Machine-learning estimates, not calculations

{"compound": "Cu2HgGeS4(001) on a GaAs(100) substrate", "method": "estimated r²SCAN+rVV10", "work of separation W_sep [J/m^2]": 1.06}